Compound, Symmetry, System, Theory, Remark, Result
Ba₆Fe₅N₂Pd₂, P2₁/c, -, ML-r2SCAN, -, heat of formation -0.27 eV atom⁻¹
Po₃TiZn, R-3, "(0001) surface, from the bulk band edges", ML-HSE06, -, ionization potential 4.87 eV
beta-lutetium pyrosilicate, -, (110) surface, ML-r2SCAN, -, surface energy per unit area 1.16 J m⁻²
amorphous Si0.9Sc0.1O1.95 on Si, -, -, ML-r²SCAN with hybrid band edges, a learned potential made the glass; this method failed a lab check, ΔEc (Si₀.₉Sc₀.₁O₁.₉₅ minus Si) 3.01 eV
GaMnSe₈V₃, R3m, -, ML-r2SCAN, -, shear modulus G 32.4 GPa
Ge₂MoO₆, C2/c, -, ML-r²SCAN+U and HSE06, -, total (electronic + ionic) dielectric constant 10.5
Mg₂MoNbO₅, Cc, -, ML-r²SCAN+U, -, estimated VBM–CBM gap 1.14 eV
BaOGa3, R-3m, -, ML-r2SCAN, -, shear modulus G 37.8 GPa
amorphous Si₂₉.₃Ge₄O₆₆.₇, -, -, ML-r²SCAN+rVV10, a learned potential made the glass, dens. 2.40 g/cm³
"largely disordered RuTl/a-HfO₂, with 2 interfacial O atoms per nm²", -, -, ML-r2SCAN, a learned potential made the glass, work of separation W_sep without relaxation 1.47 J m⁻²
amorphous As15Ge30Te55, -, -, ML-r²SCAN with HSE06's shift, a learned potential made the glass; this method failed a lab check, estimated Tauc gap 0.54 eV
amblygonite (AlFLiO₄P), -, -, ML-r2SCAN, -, shear modulus G 80 GPa
"In₀.₂₅Al₀.₅₆₂₅Ga₀.₁₈₇₅As/In₀.₈₁₂₅Ga₀.₁₈₇₅As₀.₄₃₇₅Sb₀.₅₆₂₅, pseudomorphic on InP(001)", -, -, ML-HSE06+SOC, this method failed a lab check, valence band step from In₀.₈₁₂₅Ga₀.₁₈₇₅As₀.₄₃₇₅Sb₀.₅₆₂₅ to In₀.₂₅Al₀.₅₆₂₅Ga₀.₁₈₇₅As -0.94 eV
C9H15NO4, P-1, (010) surface, ML-r2SCAN, -, surface energy per unit area 0.09 J m⁻²
C₃IrZn, Pmmm, -, ML-r2SCAN, -, heat of formation 0.26 eV atom⁻¹
MnSb₂Ti₃, P4/nmm, -, ML-r2SCAN, -, shear modulus G 40.0 GPa
1L-WSSe (Se side down) on an Ir(110) electrode, -, -, ML-r²SCAN+rVV10, -, ideal work of separation (unrelaxed) 1.52 J m⁻²
B₄CoSiV₃Zr₂, Pmm2, -, ML-r2SCAN, -, electron-phonon resistivity at 300 K 39.5 μΩ·cm
SrMg2As2, P-3m1, interstitial Sr, ML-r²SCAN+rVV10 with HSE06 band edges, further charges may be stable, trap level Et − Ev (+1/0) 1.92 eV
Mg3La on α-Ga2O3(0001), -, -, ML-r²SCAN with HSE06 band edges, this method failed a lab check, electron injection barrier -0.19 eV
AlBaTe₄Y, R-3m, -, ML-r²SCAN+rVV10, -, shear modulus G 13.0 GPa
"In₀.₅₆₂₅Al₀.₄₃₇₅As₀.₈₇₅Sb₀.₁₂₅/Hg₀.₁₈₇₅Zn₀.₈₁₂₅Se₀.₂₅Te₀.₇₅, pseudomorphic on AlAs₀.₁₈₇₅Sb₀.₈₁₂₅(110)", -, -, ML-HSE06+SOC, this method failed a lab check, conduction band step from In₀.₅₆₂₅Al₀.₄₃₇₅As₀.₈₇₅Sb₀.₁₂₅ to Hg₀.₁₈₇₅Zn₀.₈₁₂₅Se₀.₂₅Te₀.₇₅ 0.45 eV
Cl₆GeLi₂, P4₂/mnm, -, ML-r2SCAN, -, electron effective mass m* 0.85 m_0
AgCsO, I4/mmm, substitutional Sr impurity at the Cs site, ML-HSE06, further charges may be stable, trap level Et − Ev (+1/0) 2.64 eV